Estimated by a model fitted to DFT

{"compound": "Pmmn Ag3Sn(100) on Fm-3m Cu(100)", "method": "estimated r2SCAN+rVV10", "interfacial work of separation [J m⁻²]": 2.5}
{"compound": "hexagonal TaSi₂(0001) deposited on orthorhombic CaZrO₃(010)", "method": "estimated r2SCAN+rVV10", "remark": "this method failed a lab check: work of separation", "interfacial work of separation [J m⁻²]": 1.8}
{"compound": "CrB-type NiB(111) deposited on tetragonal Ga₂Te₅(100)", "method": "estimated r2SCAN+rVV10", "remark": "this method failed a lab check: work of separation", "interfacial work of separation [J m⁻²]": 0.5}
{"compound": "cubic In₂O₃(100) deposited on tetragonal BaS₃(001)", "method": "estimated r2SCAN+rVV10", "interfacial work of separation [J m⁻²]": 1.1}
{"compound": "hexagonal NiAs(10-11) deposited on TiSi₂(111) [Fddd]", "method": "estimated r2SCAN+rVV10", "interfacial work of separation [J m⁻²]": 2.7}
{"compound": "cubic Laves phase PrMg₂(100) deposited on hexagonal Ti₂InN(0001)", "method": "estimated r2SCAN+rVV10", "interfacial work of separation [J m⁻²]": 2.8}
{"compound": "film of Ni(111) on anti-CdI2-structured Ta₂C(0001)", "method": "estimated r2SCAN+rVV10", "remark": "this method has passed no lab check, and failed one on pairs that react", "interfacial work of separation [J m⁻²]": 5.6}
{"compound": "hexagonal Hf₅Ge₃(0001) deposited on tetragonal YB₄(100)", "method": "estimated r2SCAN+rVV10", "interfacial work of separation [J m⁻²]": 3.9}
{"compound": "cubic LaPb₃(111) deposited on body-centered cubic Na(110)", "method": "estimated r2SCAN+rVV10", "interfacial work of separation [J m⁻²]": 0.8}
{"compound": "film of Pb(111) on cubic perovskite-structured KMgF₃(110)", "method": "estimated r2SCAN+rVV10", "remark": "this method failed a lab check: a work of adhesion's change between two substrates", "interfacial work of separation [J m⁻²]": 0.3}
{"compound": "tetragonal K₂HgO₂(001) deposited on stannite-type Ag₂ZnSnS₄(001)", "method": "estimated r2SCAN+rVV10", "interfacial work of separation [J m⁻²]": 0.6}
{"compound": "P63/mcm Ti5Si3(10-10) on P21/m HfS3(001)", "method": "estimated r2SCAN+rVV10", "remark": "this method failed a lab check: work of separation", "interfacial work of separation [J m⁻²]": 3.5}
{"compound": "hexagonal Sc₂O₂S(0001) deposited on 4H SiC(0001)A", "method": "estimated r2SCAN+rVV10", "interfacial work of separation [J m⁻²]": 3.9}
{"compound": "A15 W(100) deposited on orthorhombic perovskite SrNbO₃(101)", "method": "estimated r2SCAN+rVV10", "interfacial work of separation [J m⁻²]": 3.2}
{"compound": "hexagonal Tc(10-11) deposited on zircon-type HfSiO₄(110)", "method": "estimated r2SCAN+rVV10", "remark": "this method failed a lab check: work of separation", "interfacial work of separation [J m⁻²]": 1.6}
{"compound": "monoclinic TaSe₃(001) deposited on cubic PbF₂(110)", "method": "estimated r2SCAN+rVV10", "remark": "this method failed a lab check: work of separation", "interfacial work of separation [J m⁻²]": 0.3}
{"compound": "cubic Ti₂C(111) deposited on orthorhombic Ag₃Sn(100)", "method": "estimated r2SCAN+rVV10", "interfacial work of separation [J m⁻²]": 3.5}
{"compound": "Zr(0001) on LiCl(001) (rock salt structure)", "method": "estimated r2SCAN+rVV10", "remark": "this method failed a lab check: a work of adhesion's change between two substrates", "interfacial work of separation [J m⁻²]": 0.5}
{"compound": "F-43m YPtSb(100) on Immm LiC(101)", "method": "estimated r2SCAN+rVV10", "interfacial work of separation [J m⁻²]": 0.9}
{"compound": "inverse perovskite Ti₃InN(111) deposited on cementite-type Cr₃C(010)", "method": "estimated r2SCAN+rVV10", "interfacial work of separation [J m⁻²]": 5}
{"compound": "hexagonal Ti₂AlC(0001) deposited on hexagonal BeO(10-10)", "method": "estimated r2SCAN+rVV10", "remark": "this method failed a lab check: work of separation", "interfacial work of separation [J m⁻²]": 1.8}
{"compound": "film of In(101) on Sc-ended aluminium diboride-structured ScB₂(0001)", "method": "estimated r2SCAN+rVV10", "remark": "this method has passed no lab check, and failed one on pairs that react", "interfacial work of separation [J m⁻²]": 2.3}
{"compound": "tetragonal Cr₅B₃(101) deposited on tetragonal Cu₂HgGeS₄(001)", "method": "estimated r2SCAN+rVV10", "remark": "this method failed a lab check: work of separation", "interfacial work of separation [J m⁻²]": 3.2}
{"compound": "body-centered cubic Ta(100) deposited on cubic Mo₃Si(100)", "method": "estimated r2SCAN+rVV10", "interfacial work of separation [J m⁻²]": 4.8}
{"compound": "tetragonal Sr₃Ti₂O₇(001) deposited on cubic TlBr(100)", "method": "estimated r2SCAN+rVV10", "interfacial work of separation [J m⁻²]": 0.4}
{"compound": "hexagonal TaS₂(0001) deposited on cubic FeNi₃(110)", "method": "estimated r2SCAN+rVV10", "interfacial work of separation [J m⁻²]": 2.2}
{"compound": "hexagonal Tc(0001) deposited on hexagonal WB₂(0001)", "method": "estimated r2SCAN+rVV10", "interfacial work of separation [J m⁻²]": 5.6}
{"compound": "B2 ThTe(110) deposited on tetragonal Pd₄Se(110)", "method": "estimated r2SCAN+rVV10", "interfacial work of separation [J m⁻²]": 3.7}
{"compound": "orthorhombic PdSi(101) deposited on orthorhombic CsPbBr₃(010)", "method": "estimated r2SCAN+rVV10", "remark": "this method failed a lab check: work of separation", "interfacial work of separation [J m⁻²]": 0.7}
{"compound": "orthorhombic Ru₅Si₃(010) deposited on cubic VH₂(111)", "method": "estimated r2SCAN+rVV10", "interfacial work of separation [J m⁻²]": 2.9}
{"compound": "β-Co(100) deposited on cubic TiC(100)", "method": "estimated r2SCAN+rVV10", "interfacial work of separation [J m⁻²]": 3.4}
{"compound": "Chevrel-phase Mo₃Te₄(01-12) deposited on cubic CuI(110)", "method": "estimated r2SCAN+rVV10", "remark": "this method failed a lab check: work of separation", "interfacial work of separation [J m⁻²]": 0.4}